Estimates for ideal, clean interfaces

Pmmn TaNi3(010) on I-42d AgInTe2(110) | surrogate r2SCAN+rVV10 (remark: this method failed a lab check: work of separation) | work of separation: 2.5 J/m²
BaWO₄(101) with a CsAu(110) overlayer | surrogate r2SCAN+rVV10 | work of separation: 0.7 J/m²
LaAsTe(001) with a PtGe₂(010) overlayer | surrogate r2SCAN+rVV10 (remark: this method failed a lab check: work of separation) | work of separation: 1.1 J/m²
MnPt(001) with a TiAl₃(001) overlayer | surrogate r2SCAN+rVV10 | work of separation: 4.6 J/m²
Os(0001) with a ScNi₂(110) overlayer | surrogate r2SCAN+rVV10 | work of separation: 4.9 J/m²
SrS(100) with a Ni₃B(010) overlayer | surrogate r2SCAN+rVV10 (remark: this method failed a lab check: work of separation) | work of separation: 2 J/m²
KMgF₃(100) with a CoGa₃(001) overlayer | surrogate r2SCAN+rVV10 (remark: this method failed a lab check: work of separation) | work of separation: 0.5 J/m²
AlB₂(101̄1) with a BaAg₅(101̄0) overlayer | surrogate r2SCAN+rVV10 | work of separation: 1.6 J/m²
Fm-3m ScS(100) on Cmc21 ZrGeTe4(010) | surrogate r2SCAN+rVV10 (remark: this method failed a lab check: work of separation) | work of separation: 0.6 J/m²
WSe₂(0001) with a RbF(100) overlayer | surrogate r2SCAN+rVV10 | work of separation: 0.3 J/m²
PtSe₂(0001) with a ZrB₂(0001) overlayer | surrogate r2SCAN+rVV10 | work of separation: 2.5 J/m²
Fm-3m Cu(111) on Pm-3m RuAl(110) | surrogate r2SCAN+rVV10 | work of separation: 3.7 J/m²
NbRu(111) with an Er(0001) overlayer | surrogate r2SCAN+rVV10 | work of separation: 4.2 J/m²
Re(101̄1) with a ScGe(010) overlayer | surrogate r2SCAN+rVV10 | work of separation: 3.9 J/m²
SrSnO₃(010) with a FeAs₂(101) overlayer | surrogate r2SCAN+rVV10 | work of separation: 2 J/m²
BaSrTi₂O₆(110) [perovskite (100)] with a MnPd(101) overlayer | surrogate r2SCAN+rVV10 (remark: this method failed a lab check: work of separation) | work of separation: 1.6 J/m²